Learned estimates of DFT results for possibly hypothetical materials:

Within ML-r²SCAN, monoclinic Ga12Al3Ag (C2/m, No. 12) is found to have an imaginary part of the interband dielectric function at 0.75 eV of 148.
Within ML-r²SCAN, tetragonal Pt4Co4Hf3Sr (P4/m, No. 83) is found to have an imaginary part of the interband dielectric function at 0.75 eV of 32.4.